Calculated results with some random noise added

1. 4H-SiC in P63mc, B on C's site next to vanadium (V, which isn't a vacancy) on Si's site: approximate HSE06 (remark: at or just beyond a band edge in HSE06) (+1/0) defect level below the bottom of the conduction band 3.13 eV
2. zinc-blende SiGe in F-43m, C on Si's site next to a vacancy of Si, an ordered alloy: approximate HSE06 (remark: C_Si–v_Si can rearrange into a lower defect; C_Si(0) can rearrange into a lower defect) pairing energy for (C$_{Si}$–V$_{Si}$)$^{•}$ from C$_{Si}^{×}$ + V$_{Si}^{•}$ (> 0 is attractive) -0.23 eV
3. hexagonal La2O3 in P-3m1, Y on La's site next to Y on La's site: approximate HSE06 (0/-1) defect level above the top of the valence band 5.06 eV
4. monoclinic hafnium dioxide in P2$_1$/c, nitrogen–tantalum complex (N$_{i}$–Ta$_{Hf}$): approximate HSE06 (remark: Ta_Hf–N_i can rearrange into a lower defect; N_i(-3) can rearrange into a lower defect; the host may rearrange around N_i(-3); N_i can rearrange into a lower defect) pairing energy for (Ta$_{Hf}$–N$_{i}$)′′′′ from Ta$_{Hf}$′ + N$_{i}$′′′ (> 0 is attractive) -0.01 eV
5. zircon-type ZrSiO$_4$, vacancy-mediated carbon diffusion on the oxygen sublattice, q=-2: approximate r²SCAN barrier to long-range migration in three dimensions 4.24 eV
6. anatase titania, yttrium–yttrium complex (Y$_{Ti}$–Y$_{Ti}$): approximate HSE06 (remark: the host may rearrange around Y_Ti–Y_Ti(+2); the host may rearrange around Y_Ti–Y_Ti(+1)) (+2/+1) defect level above the top of the valence band 0.6 eV
7. HfZrO4 in Pc, Si on Hf's site next to Sr on Hf's site, an ordered alloy: approximate HSE06 (remark: the host may rearrange around Si_Hf–Sr_Hf(0)) (0/-2) defect level above the top of the valence band 1.46 eV
8. zinc-blende gallium(III) arsenide in F$\bar{4}$3m, tellurium–beryllium complex (Te$_{As}$–Be$_{Ga}$): approximate HSE06 pairing energy for (Be$_{Ga}$–Te$_{As}$)$^{×}$ from Be$_{Ga}$′ + Te$_{As}^{•}$ (> 0 is attractive) 0.72 eV
9. rutile germanium oxide, vacancy-mediated scandium diffusion on the germanium sublattice, q=-5: approximate r²SCAN (remark: The guest and the vacancy have formal charges of one sign, so they may repel, and be kept together only by the definition) E$_{mig}$ along [0 0 1] 3.07 eV
10. α-Al2O3 in R-3c, Y on Al's site next to interstitial O: approximate HSE06 (+1/0) defect level below the bottom of the conduction band 7.06 eV
11. bixbyite yttrium(III) oxide, silicon–nitrogen complex (Si$_{Y}$–N$_{O}$): approximate HSE06 (remark: N_O–Si_Y(+5) has rearranged away from the named sites; N_O–Si_Y(+5) may not be converged) (+5/+4) defect level above the top of the valence band 0.51 eV
12. InGaZnO4 in P2/m, Sn on In's site next to a vacancy of Ga, an ordered alloy: approximate HSE06 (remark: the host may rearrange around v_Ga(0); v_Ga can rearrange into a lower defect) pairing energy for neutral defects (> 0 is attractive) 1.67 eV